A fitted model's guesses for possibly hypothetical materials (not calculations):

We ran ML-HSE06 on Sc4AuN2As (P-6m2) and found that its predicted band gap is 0.00 eV.
We ran ML-r²SCAN on Ba3Mo2AsSe3 (C2/m) and found that its shear modulus is 23.6 GPa.
We ran ML-r²SCAN on KBa2SiO4F (I4/mcm) (temperature: 300) and found that its mean lattice thermal conductivity with one isotope of each element at 300 K by the Boltzmann equation in r2SCAN is 1.80 W/(m K).
We ran ML-r2SCAN+rVV10 on ML WSSe (Se side down) on a TiN(100) electrode and found that its unrelaxed work of separation is 0.55 J/m².
When Zn2TeF2 (C2) is calculated with ML-HSE06, the predicted band gap is 2.50 eV.
We ran ML-r²SCAN on Cu2NiSnO4 (C2/m) and found that its shear modulus is 48.6 GPa.
We ran ML-r2SCAN+rVV10 with HSE06 band edges on K2Pt(111) covered by BaMg2As2(0001) and found that its valence offset (film less substrate) is 0.78 eV.
When the (0001) surface of In2AsP (P3m1) is calculated with ML-r2SCAN+rVV10, the surface energy is 0.93 J/m².
We ran ML-r²SCAN on the gallium–germanium anti-site defect pair in Ca3Ga3NbGe2O14 (P321) (charge: 0) and found that its energy to exchange two nearby atoms is 0.75 eV.
We ran ML-r²SCAN on a (111) slab of Cu2ZrO4 (C2/c) (from the bulk band edges) and found that its ionization potential is 5.57 eV.
When Ba2Pt4Al3Sc (P-4m2) is calculated with ML-r²SCAN, the predicted band gap is 0.00 eV.
We ran ML-HSE06 on As incorporated on the Se sublattice (As(Se)) in Rb4Th2(P2Se6)3 (P-1) (remark: further charges may be stable) and found that its transition level above valence band (0/-1) is 1.05 eV.
When a (-111) slab of lithium diselenide (Li2Se2) (P-1) is calculated with ML-r²SCAN, the ionization potential is 5.04 eV.
We ran ML-r²SCAN on YSb on AlP(001) and found that its interface energy is 0.63 J/m².
We ran ML-r2SCAN+U on Ni2InO4 (Fd-3m) and found that its plasma frequency is 1.82 eV.
We ran ML-DD-RSH-CAM on In incorporated on the Ti sublattice (In(Ti)) in TiSn7O16 (Immm) (remark: further charges may be stable) and found that its transition level above valence band (0/-1) is 1.57 eV.
When Ga incorporated on the N sublattice (Ga(N)) in Ba2VN3 (Cmce) is calculated with ML-r2SCAN with HSE06 band edges (remark: further charges may be stable), the transition level above valence band (+1/0) is 1.28 eV.
We ran ML-r2SCAN+rVV10 on K3AuO(110) with a Mg2Sn(110) overlayer (remark: this method failed a lab check) and found that its work of separation is 0.75 J/m².
We ran ML-r²SCAN on GeSrHg2Se5 (Cc) and found that its energy of formation is -0.73 eV per atom.
We ran ML-r2SCAN+U on Cu2CoF6 (P21/c) and found that its predicted band gap is 1.55 eV.
When HfTiZn3 (Cmcm) is calculated with ML-r2SCAN, quasi-harmonic to first order, the mean linear thermal expansion at 300 K by r2SCAN is 11.7 10⁻⁶/K.
We ran an ML model of a dielectric-dependent hybrid + SOC on SrZr0.5Ti0.5O3/BiInO3 on LaScO3(001) (remark: this method failed a lab check) and found that its hole barrier from the first layer into the second is -0.94 eV.
When ML ZrSe2 on a Co(0001) electrode is calculated with ML-r2SCAN+rVV10, the unrelaxed work of separation is 1.23 J/m².
We ran ML-r2SCAN+rVV10 on amorphous silicon boron oxynitride (B/(Si+B) = 0.37, N/(N+O) = 0.15) (remark: a learned potential made the glass) and found that its density is 2.15 g/cm³.